Learned estimates of DFT results for possibly hypothetical materials (not first-principles results).

- Cu3 Ho3 Sb4 (I-43d, cubic): an ML model of an optimally tuned hybrid with spin-orbit coupling (remark: 4f levels left out) estimated band gap 0.51 eV
- Cu2VNi (P63mc), neutral Cu vacancy, Cu-rich: ML-r2SCAN defect formation energy 1.12 eV